# Values estimated by a neural network for real and hypothetical materials

We ran ML-r2SCAN on the point defect V_Pt⁰ in YbPtSi in Pnma, no. 62 (Pt-rich) and found that its formation energy E_f is 3.04 eV.